Machine-learning estimates for real and hypothetical materials (not calculations).

[ML-r2SCAN meta-GGA] Ge3PPd4Y2 (P-4m2): shear modulus = 30.7 GPa
[ML-r²SCAN+rVV10] CaO6Pb2Sr (R-3m): shear modulus = 43.1 GPa